These calculated values have been blurred a little, so none is exact.

Next is the F$_\text{O}$–N$_\text{O}$ complex in hafnium(IV) oxide (HfO$_2$) (Pca2$_1$, #29), where approximate HSE puts the association energy (neutral pair from neutral constituents, positive = bound) at about 3.91 eV.
Note that the approximate PBE0 trap level E$_t$ − E$_v$ (-1/-2) for the N$_\text{O}$–Zn$_\text{In}$ complex in bixbyite diindium trioxide (remark: at or just beyond a band edge in HSE06) is about 3.08 eV.
Property: trap level E$_t$ − E$_v$ (+1/0); system: O vacancy in alpha-Al2O3 (R-3c); approximate PBE0 value: 4.21 eV.
Going by approximate r²SCAN, the impurity energy in bulk germanium relative to bulk silicon for a substitutional Be impurity (Ge or Si site) at the Ge-on-Si(110) interface (1.59 × 10¹⁴ atoms per square centimeter) should be about -1.25 eV.
Question: For the Ge/Si$_{1-x}$Ge$_x$ (x = 0.53125) interface, strained to Ge (001), what is the E$_v$(Ge) - E$_v$(Si$_{0.46875}$Ge$_{0.53125}$) in approximate HSE06 + spin-orbit coupling? Answer: about 0.36 eV.
Within the approximate PBE0 approximation, the trap level E$_t$ − E$_v$ (-1/-2) for the Mg$_\text{Al}$–Zn$_\text{Al}$ complex in aluminium nitride (AlN) takes the value 2.5 eV.
Going by approximate r²SCAN, the highest transition state energy for dopant hopping for migration of the Al$_\text{Cu}$–V$_\text{Cu}$ pair in copper (Cu) should be about 0.6 eV.
